Properties predicted by machine learning for real and hypothetical materials

Q: What does ML-r2SCAN give for In in the Pt matrix (T = 400 K)?
A: The free energy change per solute atom on segregation from the bulk to grain boundaries is -0.22 eV.

Task: estimate the ML-r2SCAN result for the Li impurity in HCP Co at T = 700 K.
Answer: free energy change per solute atom on segregation from the bulk to grain boundaries -0.19 eV

Q: What does ML-r2SCAN give for K in the Ag matrix (T = 800 K)?
A: The free energy change per solute atom on segregation from the bulk to grain boundaries is -0.79 eV.

Task: estimate the ML-r2SCAN result for Ir in the Ti matrix (T = 500 K).
Answer: free energy change per solute atom on segregation from the bulk to grain boundaries -0.53 eV

Q: What does ML-r2SCAN give for I in the Ni matrix (T = 400 K)?
A: The free energy change per solute atom on segregation from the bulk to grain boundaries is -1.35 eV.

Task: estimate the ML-r2SCAN result for Zr in the Ag matrix (T = 850 K).
Answer: free energy change per solute atom on segregation from the bulk to grain boundaries -0.13 eV

Q: What does ML-r2SCAN give for Bi in the Rh matrix (T = 500 K)?
A: The free energy change per solute atom on segregation from the bulk to grain boundaries is -0.95 eV.

Q: What does ML-r2SCAN give for K in the Ni matrix (T = 550 K)?
A: The free energy change per solute atom on segregation from the bulk to grain boundaries is -2.01 eV.

Task: estimate the ML-r2SCAN result for C in the Pd matrix (T = 600 K).
Answer: free energy change per solute atom on segregation from the bulk to grain boundaries -0.25 eV

Q: What does ML-r2SCAN give for C in Pt at 800 K?
A: The free energy change per solute atom on segregation from the bulk to grain boundaries is -0.32 eV.

Task: estimate the ML-r2SCAN result for La in the W matrix (T = 450 K).
Answer: free energy change per solute atom on segregation from the bulk to grain boundaries -2.67 eV

Q: What does ML-r2SCAN give for S in Rh at 500 K?
A: The free energy change per solute atom on segregation from the bulk to grain boundaries is -1.59 eV.